formula	symmetry	system	theory	remark	result
Cd3 Cu1 O4	Pmn21	(110) facet, from the bulk band edges	ML-r2SCAN	-	ionization potential 5.2 eV
Cu1 F4 Rb2	I4/mmm	-	ML-r2SCAN	-	mean electron mass 3 electron masses
Ba3AlO	Pm-3m	-	ML-r²SCAN+rVV10	-	shear modulus 19 GPa
VRu2WN2O8	P-1	-	ML-HSE06	-	estimated band gap 0.2 eV
MoN2	P6422	-	an ML model of an optimally tuned hybrid with spin-orbit coupling	-	estimated band gap 1.0 eV
Cs1 Mo2 Te3	P-3m1	(0001) facet	ML-r2SCAN	-	surface energy 0.2 J/m²
Ag1 Al2 Au7	I4/mmm	(110) facet	ML-r2SCAN	-	surface energy 0.9 J/m²
amorphous silicon-tellurium-selenium (35 at.% Si, 59 at.% Te and 6 at.% Se)	-	-	ML-r²SCAN+D3	a learned potential made the glass	formation energy 0.0 eV/atom
crystalline AuGa on a-ZrO2	-	-	ML-r2SCAN	a learned potential made the glass	unrelaxed work of separation 1.0 J/m²
Cs1 F6 Te1	R-3m	-	ML-r2SCAN	-	mean electron mass 3 electron masses
Ir in Ti at 600 K	-	-	ML-r2SCAN	-	free energy of segregation to grain boundaries -0.5 eV
Sc2 Sn1 Te4	R-3m	(0001) facet	ML-r2SCAN	-	surface energy 0.0 J/m²